La4IrHg (space group P-1) by ML-r2SCAN → localized surface plasmon resonance quality factor −ε$_{1}$/ε$_{2}$ at 633 nm 0.40
Ir3P (space group Cmcm) by ML-r2SCAN → localized surface plasmon resonance quality factor −ε$_{1}$/ε$_{2}$ at 633 nm 0.04
La$_{3}$Rh$_{4}$Zn$_{4}$ (space group Immm) by ML-r2SCAN → localized surface plasmon resonance quality factor −ε$_{1}$/ε$_{2}$ at 633 nm 0.14
Cu$_{4}$AgMg (space group F$\bar{4}$3m) by ML-r2SCAN → localized surface plasmon resonance quality factor −ε$_{1}$/ε$_{2}$ at 633 nm 1.74
Sr12Mn2In3Co11Pd12 (space group P1) by ML-r2SCAN → localized surface plasmon resonance quality factor −ε$_{1}$/ε$_{2}$ at 633 nm 0.18
BaTi$_{3}$Cu$_{2}$ (space group P6/mmm) by ML-r2SCAN → localized surface plasmon resonance quality factor −ε$_{1}$/ε$_{2}$ at 633 nm 0.19
Ba$_{2}$Zn$_{2}$Sn (space group Immm) by ML-r2SCAN → localized surface plasmon resonance quality factor −ε$_{1}$/ε$_{2}$ at 633 nm 0.15
YTi$_{2}$Zn (space group P4/nmm) by ML-r2SCAN → localized surface plasmon resonance quality factor −ε$_{1}$/ε$_{2}$ at 633 nm 0.15